Estimated by a model fitted to DFT

ML-predicted r2SCAN+rVV10 run on Ta(110) on Sr-terminated SrVO3(001) (remark: this method has passed no lab check, and failed one on pairs that react) finished: reversible work per unit area to separate the interface into two free surfaces = 1.82 J/m^2